monoclinic Ta18H12N6O4Zn in C2; ML-r2SCAN+rVV10; predicted electronic band gap: 0.00 eV
PbAl2I8 in C2/m; ML-r2SCAN+rVV10; predicted electronic band gap: 3.01 eV
orthorhombic ZnCu14Pt in Amm2; ML-r²SCAN; predicted electronic band gap: 0.00 eV
glassy Ge26.1La5.4Si4.7O51.6N12.1; ML-r2SCAN+rVV10 (remark: a learned potential made the glass); ΔE_f: -1.89 eV/atom
glassy Na19.4Al18.4Si8.3O53.9; ML-r²SCAN (remark: a learned potential made the glass); low-frequency dielectric constant: 6.77
glassy hafnium-arsenic-selenium (16 at.% Hf, 29 at.% As and 55 at.% Se); ML-r2SCAN with HSE06's shift (remark: a learned potential made the glass; this method failed a lab check); predicted optical gap E_opt from Tauc extrapolation: 1.64 eV
orthorhombic Ir2Ni2Cr(112) in Immm; ML-r²SCAN; specific surface energy: 2.26 J m⁻²
interface of SrZrO3 with KNbO3, strained to NaTa0.25Nb0.75O3 (001); an ML model of a dielectric-dependent hybrid + spin-orbit coupling (remark: this method failed a lab check); valence-band offset (SrZrO3 minus KNbO3): -0.26 eV